Note: every value here is a machine-learned estimate of the named method's result; none was calculated or measured. Some random noise has been added.

For the work of adhesion (energy per area to part the interface into relaxed surfaces, leaving the impurity where the energy is lower) of the Co(0001)/corundum-type In2O3(11-20) stack with Al at a coverage of 0.18 ML between the layers (remark: not checked against measurements), ML-predicted r2SCAN yields 1.6 J/m2.
Note that the ML-predicted HSE06 pair binding strength (energy by which the neutral pair lies below its separate neutral constituents) for a pair of adjacent defects in HfZrO4 comprising substitutional As on the O site and Ge occupying one Hf site is about 1.32 eV.
Turning to germanium containing interstitial Na attached to a monovacancy with four S substituted in its first shell (remark: all defects neutral), the ML-predicted HSE06 incremental interstitial binding energy amounts to 2.4 eV.
Modelling rhombohedral trifluoride-type AlF3(11-20) covered first with B at a coverage of 0.85 ML and then with Au(111) (remark: this method failed a lab check: a work of adhesion's change between two substrates) with ML-predicted r2SCAN+rVV10, one finds that the interfacial work of separation is about 0.4 J/m2.
For the Sb_Si substitutional defect in the interfacial region of amorphous La0.8Si0.2O1.6/Si(001) (remark: an idealized interface; a learned potential made the glass), ML-predicted r2SCAN gives the dopant segregation energy (best interface site relative to the semiconductor interior, negative if the interface is preferred) as 0.0 eV.
Note on an interstitial Zn atom at the buried interface of Tl-covered Ge(001) (remark: an idealized interface): solute segregation energy (energy with the dopant at its preferred interface site less that with it in the semiconductor) with ML-predicted r2SCAN is -1.63 eV.
The predicted defect-defect binding energy for a pair of adjacent defects in silicon comprising one Pd atom in place of a host Si atom and Al at a site normally held by Si (remark: all defects neutral), using ML-predicted HSE06, is about 1.02 eV.
Checked the ML-predicted r2SCAN energy of segregation (dopant at the optimal interface site minus dopant in the semiconductor) for Er5Si3 on Ge(111) with one Al atom in place of a host Ge atom at the interface (remark: an idealized interface) and got about -0.8 eV.
What does ML-predicted r2SCAN give for the interface segregation energy (referenced to the dopant inside the semiconductor, negative if the best interface site attracts it) of the B interstitial at the Mg (hcp)/Ge(001) interface (remark: an idealized interface)? -3.0 eV.
Here the pair stabilization energy (energy saved by combining two neutral defects into a neutral complex) for the Si_S substitutional defect and Re at a site normally held by Zn on neighbouring sites in ZnS is given by ML-predicted HSE06 as 4.6 eV.
Based on ML-predicted HSE06, the interstitial binding energy (relative to the existing neutral cluster and a distant neutral interstitial, positive if bound) for an extra Cl atom between lattice sites held at a vacant site bordered by two Te in substitutional positions in silicon is estimated at 3.3 eV.
The ML-predicted HSE06 functional places the defect-pair binding energy for a pair of adjacent defects in silicon comprising B at an interstitial site and a substitutional Nb atom (remark: all defects neutral) at 1.8 eV.
For a defect pair in Al2O3 (R-3c) with Si substituting for O next to the Si-on-O substitution, ML-predicted HSE06 gives the neutral complex binding energy as 2.36 eV.
